{"compound": "Hf3TaO6", "space_group": "Cmm2, #35", "method": "ML-r2SCAN", "predicted VBM–CBM gap [eV]": 0.00}